Surrogate-model predictions

## perovskite Ti3AlN(111)/hexagonal ZrNi3(0001) interface
ML-r2SCAN+rVV10 results
ideal work of separation: 4.1 J/m²

## rock-salt PaAs(100)/rhombohedral potassium lutetium sulfide (10-14) interface
ML-r2SCAN+rVV10 results
remark: this method failed a lab check: work of separation
ideal work of separation: 1.44 J/m²

## cubic Laves phase YNi2(111)/palmierite-type barium orthovanadate (0001) interface
ML-r2SCAN+rVV10 results
remark: this method failed a lab check: work of separation
ideal work of separation: 1.39 J/m²

## Fm-3m ScS(100) on Pm-3m LuMg(110)
ML-r2SCAN+rVV10 results
ideal work of separation: 1.5 J/m²

## nickel(111)/zinc tungstate (010) (wolframite structure) stack
ML-r2SCAN+rVV10 results
remark: this method failed a lab check: a work of adhesion's change between two substrates
ideal work of separation: 1.16 J/m²

## iron(110)/Al-terminated Nb2AlC(0001) (211 MAX structure) stack
ML-r2SCAN+rVV10 results
remark: this method has passed no lab check, and failed one on pairs that react
ideal work of separation: 3.81 J/m²

## tetragonal dinickel boride (110)/orthorhombic nickel germanide (001) interface
ML-r2SCAN+rVV10 results
ideal work of separation: 3.69 J/m²

## cubic MgAu(110)/cubic TiIr3(110) interface
ML-r2SCAN+rVV10 results
ideal work of separation: 3.35 J/m²